Surrogate-model predictions

Ce(001) on Ti-ended Ti3SiC2(0001) (312 MAX structure) by surrogate r2SCAN+rVV10 (remark: this method has passed no lab check, and failed one on pairs that react) => ideal work of separation 2.81 J m-2
Mg3NF3 (100) on a LaN (100) substrate by surrogate r2SCAN+rVV10 => ideal work of separation 0.78 J m-2